These calculated values have been blurred a little, so none is exact

- GaN, Cd-Ga pair (Cd(Ga)–Ga(i)): approximate hybrid DFT (HSE06) binding energy (positive if they attract) (Cd_Ga(-1) + Ga_i(+1) → Cd_Ga–Ga_i(0)) 1.16 eV
- m-HfO2, Ba-Sc pair (Ba(Hf)–Sc(Hf)): approximate hybrid DFT (HSE06) (remark: the host may rearrange around Ba_Hf–Sc_Hf(-1)) transition level above valence band (-1/-3) 2.75 eV
- ZrO2 (P21/c), Sn migration by the interstitial mechanism, monoclinic, charge +4: approximate hybrid DFT (HSE06) migration barrier (along [1 0 1]) 2.27 eV
- AlN, O-Zr pair (O(N)–Zr(Al)): approximate hybrid DFT (HSE06) transition level above valence band (+2/+1) 3.52 eV
- anatase (TiO2), Mg-vacancy pair (Mg(Ti)–Va(O)): approximate hybrid DFT (HSE06) binding energy (positive if they attract) (Mg_Ti(-2) + v_O(+2) → Mg_Ti–v_O(0)) 0.38 eV
- ordered Hf0.5Zr0.5O2 (Pc, no. 7), Ta-vacancy pair (Ta(Hf)–Va(O)), ordered alloy phase: approximate hybrid DFT (HSE06) transition level above valence band (-1/-2) 5.05 eV
- cubic Y2O3 (Ia-3), Ca on Y's site next to Ge on Y's site: approximate hybrid DFT (HSE06) (remark: some electrons of Ca_Y–Ge_Y(-3) may be the host's own; some electrons of Ca_Y–Ge_Y(-4) may be the host's own) transition level above valence band (-3/-4) 5.31 eV
- α-quartz SiO2 (P3221, no. 154), Hf-vacancy pair (Hf(Si)–Va(Si)): approximate hybrid DFT (HSE06) (remark: the host may rearrange around Hf_Si–v_Si(-1); Hf_Si–v_Si(-4) can rearrange into a lower defect; Hf_Si–v_Si(-4) has rearranged away from the named sites; Hf_Si–v_Si(-4) may not be converged; Hf_Si–v_Si can rearrange into a lower defect) transition level above valence band (-1/-4) 6.42 eV
- GaAs, Ga-N pair (Ga(As)–N(As)): approximate hybrid DFT (HSE06) binding energy (positive if they attract) (Ga_As(0) + N_As(0) → Ga_As–N_As(0)) 0.94 eV
- InP, In-vacancy-assisted migration of In-site Fe, q=-3, unpaired electrons: 5: approximate DFT (r2SCAN) migration barrier (in all three dimensions) 1.29 eV
- InGaZnO4 (P2/m, no. 10), Hf-vacancy pair (Hf(In)–Va(In)), ordered alloy phase: approximate hybrid DFT (HSE06) (remark: Hf_In–v_In can rearrange into a lower defect) binding energy (positive if they attract) (Hf_In(+1) + v_In(-3) → Hf_In–v_In(-2)) 1.21 eV
- alpha-Al2O3 (R-3c), C on Al's site next to Y on Al's site: approximate hybrid DFT (HSE06) (remark: C_Al–Y_Al(-4) has rearranged away from the named sites; the host may rearrange around C_Al–Y_Al(-4); C_Al–Y_Al(-5) can rearrange into a lower defect; C_Al–Y_Al(-5) has rearranged away from the named sites; the host may rearrange around C_Al–Y_Al(-5); C_Al–Y_Al(-5) may not be converged) transition level above valence band (-4/-5) 6.82 eV
- NiSi2 (Fm-3m), Nb migration by the vacancy mechanism, fluorite-type, on Ni's site, paired with a vacancy of Ni: approximate DFT (r2SCAN) (remark: The r2SCAN search in 96 sites also met a path whose top is at only about 2.6 eV) migration barrier (in all three dimensions) 2.87 eV
- β-Si3N4, C-P pair (C(Si)–P(Si)): approximate hybrid DFT (HSE06) binding energy (positive if they attract) (between neutral defects) 1.66 eV
- hafnon (HfSiO4), N-Ti pair (N(O)–Ti(Hf)): approximate hybrid DFT (HSE06) binding energy (positive if they attract) (N_O(-1) + Ti_Hf(0) → N_O–Ti_Hf(-1)) 0.57 eV
- 4H-SiC, B-H pair (B(C)–H(i)): approximate hybrid DFT (HSE06) binding energy (positive if they attract) (B_C(-1) + H_i(-1) → B_C–H_i(-2)) -0.28 eV
- MgO (Fm-3m), Li on Mg's site next to N on O's site: approximate hybrid DFT (HSE06) (remark: N_O(+4) may not be converged) binding energy (positive if they attract) (Fermi level at the valence band's top) 3.31 eV
- Ir (Fm-3m), Ru migration by the vacancy mechanism, fcc, on Ir's site, paired with a vacancy of Ir: approximate DFT (r2SCAN) migration barrier (in all three dimensions) 2.87 eV
- beta-Ga2O3 (C2/m, no. 12), Be-Sn pair (Be(Ga)–Sn(Ga)): approximate hybrid DFT (HSE06) binding energy (positive if they attract) (between neutral defects) 3.46 eV
- AlAs (F-43m), Mg migration by the interstitial mechanism, zinc-blende, charge +2: approximate DFT (r2SCAN) migration barrier (in all three dimensions) 0.94 eV
- GaSb, Be-H pair (Be(Ga)–H(i)): approximate hybrid DFT (HSE06) (remark: the host may rearrange around H_i(-1)) binding energy (positive if they attract) (Fermi level at the conduction band's bottom) 0.07 eV
- Si, Ge-Na pair (Ge(Si)–Na(i)): approximate hybrid DFT (HSE06) binding energy (positive if they attract) (Ge_Si(0) + Na_i(+1) → Ge_Si–Na_i(+1)) -0.45 eV
- ZnTe, H hopping between interstitial positions, q=+1: approximate hybrid DFT (HSE06) migration barrier (in all three dimensions) 0.33 eV
- bixbyite In2O3, Ga-Mo pair (Ga(In)–Mo(In)): approximate hybrid DFT (HSE06) binding energy (positive if they attract) (Fermi level at the conduction band's bottom) 0.25 eV
- C (Fd-3m, no. 227), Si–vacancy pair (Si(C)–Va(C)): approximate hybrid DFT (HSE06) binding energy (positive if they attract) (Fermi level at the conduction band's bottom) 8.21 eV
- CdTe (F-43m), Al migration by the vacancy mechanism, zinc-blende, on Cd's site, paired with a vacancy of Cd, charge -1: approximate DFT (r2SCAN) migration barrier (in all three dimensions) 1.9 eV
- zinc-blende ZnSe (F-43m), vacancy of Zn next to a vacancy of Zn: approximate hybrid DFT (HSE06) (remark: v_Zn–v_Zn can rearrange into a lower defect) transition level above valence band (-3/-4) 1.98 eV